Surrogate-model predictions

When the fcc Pd(100)/rhombohedral InSe(0001) interface is calculated with estimated r2SCAN+rVV10 (remark: this method failed a lab check: work of separation), the W_sep is 1.29 J/m². We ran estimated r2SCAN+rVV10 on the orthorhombic Ni3B(001)/rhombohedral NaScO2(10-14) interface (remark: this method failed a lab check: work of separation) and found that its W_sep is 1.43 J/m². When Fm-3m ZrN(100) on Pnma PdGe(011) is calculated with estimated r2SCAN+rVV10, the W_sep is 1.8 J/m². When the cubic HfW2(111)/hexagonal ScB2(0001) interface is calculated with estimated r2SCAN+rVV10, the W_sep is 8.34 J/m². When the trigonal Ti6O(0001)/hexagonal ZrNi3(10-10) interface is calculated with estimated r2SCAN+rVV10, the W_sep is 5.18 J/m². We ran estimated r2SCAN+rVV10 on the orthorhombic CaBr2(010)/rhombohedral RbIO3(11-20) interface and found that its W_sep is 0.68 J/m². When the interface between Ni(111) and Mo2C(101) (ζ-Fe2N type) is calculated with estimated r2SCAN+rVV10 (remark: this method has passed no lab check, and failed one on pairs that react), the W_sep is 4.12 J/m². We ran estimated r2SCAN+rVV10 on the tetragonal ZrSiS(001)/tetragonal Ti5Se4(110) interface and found that its W_sep is 0.79 J/m². We ran estimated r2SCAN+rVV10 on R-3 CaPdF6(10-11) on R-3c InF3(10-11) and found that its W_sep is 0.85 J/m². We ran estimated r2SCAN+rVV10 on the cubic YIr2(111)/rhombohedral MgB9N(0001) interface (remark: this method failed a lab check: work of separation) and found that its W_sep is 4.17 J/m². We ran estimated r2SCAN+rVV10 on the hexagonal NbSe2(0001)/orthorhombic RbO(011) interface (remark: this method failed a lab check: work of separation) and found that its W_sep is 0.48 J/m². When the cubic TiN(100)/tetragonal LaOF(100) interface is calculated with estimated r2SCAN+rVV10 (remark: this method failed a lab check: work of separation), the W_sep is 1 J/m². We ran estimated r2SCAN+rVV10 on the CaCu5-type ThIr5(0001)/rutile IrO2(110) interface and found that its W_sep is 3.43 J/m². When the α-Ga(100)/B2 TbMg(100) interface is calculated with estimated r2SCAN+rVV10, the W_sep is 2.63 J/m². When the cubic BaMoO3(111)/antifluorite K2Te(111) interface is calculated with estimated r2SCAN+rVV10 (remark: this method failed a lab check: work of separation), the W_sep is 0.85 J/m². When the tetragonal Pd4S(110)/cubic YZn(100) interface is calculated with estimated r2SCAN+rVV10, the W_sep is 4.63 J/m².